Estimates, from a fitted model

For each compound: ML-estimated volume per atom [Å³]; ML-estimated heat of formation [eV/atom]
K2Cu3As4O12F4: 13.76, -1.65
BrI3: 41.2, -0.13
LaCuS0.61Se0.39O: 17.36, -2.26
Tl2SnPb3O9 (P-3c1, no. 165): 14.83, -1.16
Tl2PtS4N4: 20.6, 0.18
HgSb2H6C5N2Cl2: 15.10, -0.03
Sb2AuO5: 13.34, -1.20
Ba3HfSi2O9: 15.18, -3.51
Ce2Cu2Rh (P4/mbm, no. 127): 20.3, -0.42
La3Ag13WS16: 22.0, -0.75
EuMg3Ru4Se12: 21.1, -0.82
Ho0.672Tm0.288Te: 28.4, -1.61
KAs3O8: 13.31, -1.58
Dy1.9Y0.1S3: 22.2, -2.34
Tb6Cd(SiSe7)2: 24.0, -1.58
Mn6Ni16Si6.65P0.35 (Fm-3m, no. 225): 11.80, -0.47
DyInO3: 13.99, -2.92
SrV2MgO7: 13.23, -2.81
W2MoN2O10: 14.79, -1.54
CuP2Pb2O8: 14.07, -2.00
H4TeNCl6: 19.33, -0.47
LiSiSe2: 21.6, -0.95
DyAl1.8Si0.2: 20.3, -0.59
GeIrPt: 14.80, -0.32
SrMg2CuSb2O: 21.4, -1.19
Si3H3BrO2: 17.09, -0.96
ReCuFO4: 13.24, -1.61
ZnFePO: 13.32, -1.05
CdBi2C2: 21.1, 0.62
AgBiBr4: 30.7, -0.67
Ba2LuAsO6: 13.94, -3.00
K2HfBr6: 32.8, -1.89